Output of a DFT surrogate for possibly hypothetical materials (not simulated directly)

ML-r2SCAN with HSE06 band edges run on AlB2LaO6 (R-3), O_i, under the most favorable growth conditions for the defect (remark: further charges may be stable) finished: defect formation enthalpy with the Fermi energy at midgap = 1.1 eV
ML-r2SCAN+U run on Mg3Mn3(AsO4)4 (P21/c) finished: estimated electronic band gap = 2.5 eV
ML-r2SCAN+rVV10 with HSE06 band edges run on Mo2N(001) on a Si3Ge(110) [diamond structure (100)] substrate (remark: this method failed a lab check) finished: Schottky barrier Φn = 0.5 eV
ML-DFT-r2SCAN run on HfW3C2 (P-3m1) finished: Drude plasma frequency = 3.4 eV